Calculated results with some random noise added

1. HfZrO4 [Pc], nearest-neighbor pair of Y in place of one Hf atom and a F atom occupying an O site, an ordered alloy: approximate HSE06 0/-2 level relative to the VBM 5.34 eV